ML estimates:

Calculations on zinc tungstate (ZnWO4) (space group P2) with ML-r²SCANh yield a static dielectric constant κ of 18.7.

With ML-r²SCAN+rVV10 with HSE06 band edges, we obtain for BaCO3(001) on top of SrS2(112) a valence band step from SrS2 to BaCO3 of -3.17 eV.

With ML-DFT (r2SCAN), we obtain for Mo2C on AlAs(110) an interface energy E_int of 1.80 J/m².

With ML-r²SCAN+rVV10, we obtain for La4GeTe3 (space group P-1) a plasma frequency ωp of 3.32 eV.

Calculations on glassy Sb–Se (46 at.% Sb and 54 at.% Se) with ML-r²SCAN+D3 (remark: a learned potential made the glass) yield an estimated gap without tail states of 1.32 eV.

With ML-DFT (r2SCAN), we obtain for a (102)-oriented MoCuP2 surface (space group P2_1/m) an E_surf of 1.27 J/m².

Calculations on C8H14O10S2 (space group Cmc21) with ML-r²SCAN+rVV10 yield a formation energy per atom of -0.66 eV per atom.

Calculations on an In0.4375Ga0.5625As0.25P0.75/In0.8125Al0.0625Ga0.125As0.9375Sb0.0625 heterostructure (substrate: GaSb(001)) with ML-HSE06 + SOC (remark: this method failed a lab check) yield a conduction band step from In0.4375Ga0.5625As0.25P0.75 to In0.8125Al0.0625Ga0.125As0.9375Sb0.0625 of -0.31 eV.

Calculations on Ti3Cu4/GaN(0001) with ML-DFT (r2SCAN) yield an interface energy E_int of -0.32 J/m².

With ML-r²SCAN+rVV10, we obtain for monolayer SnO on Co(10-10) an unrelaxed work of adhesion of 1.62 J/m².

Calculations on the (10-17) surface of V6MgAl (space group R-3m) with ML-DFT (r2SCAN) yield an E_surf of 2.04 J/m².

Calculations on a C atom occupying an As lattice site in yttrium arsenide (YAs) (space group F-43m) (optimal growth conditions for forming the defect) with ML-r²SCAN with HSE06 band edges (remark: further charges may be stable) yield a formation energy (EF = Eg/2) of 2.16 eV.

With ML-DFT (r2SCAN), we obtain for Mn6Pt2C (space group P4/mmm) a formation energy per atom of -0.36 eV per atom.

Calculations on ZrTi4CoSn2Pd5 (space group Pmmm) with ML-DFT (r2SCAN) yield an estimated band gap of 0.00 eV.

Calculations on amorphous Ge24Ta18Te39S19 with ML-r²SCAN+rVV10 (remark: a learned potential made the glass) yield a modulus of elasticity of 31.7 GPa.

With ML-DFT (r2SCAN), we obtain for BaCaV21Cu2P14 (space group Pm) an estimated band gap of 0.00 eV.

With ML-DFT (r2SCAN), we obtain for BaNi2Sb4 (space group Fddd) an estimated band gap of 0.00 eV.

With ML-DFT (r2SCAN), we obtain for the (10-11) surface of CsBC8 (space group P63/mmc) an E_vac − EF of 3.36 eV.

With ML-r²SCAN+rVV10, we obtain for Zr4Se3 (space group R-3m) a plasma frequency ωp of 2.50 eV.

With ML-DFT (r2SCAN), we obtain for Sb3Ca on top of amorphous ZrO2 (remark: a learned potential made the glass; this method failed a lab check) an effective work function of 3.82 eV.

Calculations on amorphous Si65Hf22Zn13 oxynitride with 43% N with ML-DFT (r2SCAN) (remark: a learned potential made the glass) yield a low-frequency dielectric constant of 9.9.

With ML-r²SCAN+rVV10, we obtain for C6H6ZnN8O4 (space group C2/c) a me* of 10.6 m0.

Calculations on TiS/InGaAs2(001) with ML-r²SCAN with HSE06 band edges (remark: this method failed a lab check) yield an n-type Schottky barrier height of -0.03 eV.

Calculations on a film of VRh3(100) on BaSb2O6(10-12) with ML-r²SCAN+rVV10 (remark: this method failed a lab check) yield a work of interfacial separation of 2.77 J/m².